These calculated values have been blurred a little, so none is exact

Calculations on a P–H defect pair (P_N–Hᵢ) in wurtzite GaN (space group P6₃mc) with approximate HSE06 hybrid DFT yield a complex binding energy (isolated defects minus complex) for (P_N-Hᵢ)¹⁺ from P_N⁰ + Hᵢ¹⁺ of -0.21 eV.
With approximate HSE06 hybrid DFT, we obtain for Be on Al's site next to a vacancy of N in wurtzite AlN (space group P63mc) a complex binding energy (isolated defects minus complex) for (Be_Al-V_N)¹⁻ from Be_Al¹⁻ + V_N⁰ of 0.79 eV.
Calculations on a Bi–C defect pair (Bi_Si–Cᵢ) in diamond cubic Si (space group Fd-3m) with approximate HSE06 hybrid DFT yield a complex binding energy (isolated defects minus complex) for (Bi_Si-Cᵢ)¹⁺ from Bi_Si¹⁺ + Cᵢ⁰ of -0.07 eV.
With approximate HSE06 hybrid DFT, we obtain for Mg on Hf's site next to Sr on Hf's site in HfZrO4 (space group Pc) (an ordered alloy) (remark: the host may rearrange around Mg_Hf(0)) a complex binding energy (isolated defects minus complex) for neutral pair from neutral constituents of 1.42 eV.
Calculations on a Ge–Si defect pair (Ge_C–Si_C) in C (space group Fd-3m) with approximate HSE06 hybrid DFT yield a complex binding energy (isolated defects minus complex) for (Ge_C-Si_C)¹⁺ from Ge_C⁰ + Si_C⁰ + h⁺ of -1.86 eV.
Calculations on an As–Ga defect pair (As_Si–Ga_Si) in zinc blende Si₀.₅Ge₀.₅ (chemically ordered alloy) with approximate HSE06 hybrid DFT (remark: As_Si–Ga_Si(0) can rearrange into a lower defect) yield a complex binding energy (isolated defects minus complex) for EF at the CBM of 0.18 eV.
With approximate HSE06 hybrid DFT, we obtain for a C–Sr defect pair (C_O–Sr_Hf) in HfO₂ (space group Pca2₁) (remark: C_O–Sr_Hf(+5) has rearranged away from the named sites; C_O–Sr_Hf(+5) may not be converged; the host may rearrange around C_O(+6); C_O(+6) may not be converged; the host may rearrange around Sr_Hf(+2)) a complex binding energy (isolated defects minus complex) for Fermi level at the host's own trapped hole's level of 0.78 eV.
With approximate HSE06 hybrid DFT, we obtain for a Ta–vacancy defect pair (Ta_Zr–V_O) in monoclinic ZrO₂ (space group P2₁/c) a complex binding energy (isolated defects minus complex) for (Ta_Zr-V_O)³⁺ from Ta_Zr¹⁺ + V_O²⁺ of -0.2 eV.